Machine-learning estimates, not calculations

Task: estimate the estimated r2SCAN+rVV10 result for face-centered cubic Rh(110) on a cubic TiPtSn(110) substrate (remark: this method failed a lab check: work of separation).
Answer: W_sep 4.2 J m-2

Q: What does estimated r2SCAN+rVV10 give for tetragonal Ta2Ni(101) on a hexagonal VB2(10-11) substrate?
A: The W_sep is 4.8 J m-2.

Q: What does estimated r2SCAN+rVV10 give for body-centered cubic Mo(100) on a cubic CdSe(100) substrate (remark: this method failed a lab check: work of separation)?
A: The W_sep is 2.4 J m-2.

Task: estimate the estimated r2SCAN+rVV10 result for cubic RhSi(111) on a cubic K2O(111) substrate (remark: this method failed a lab check: work of separation).
Answer: W_sep 0.7 J m-2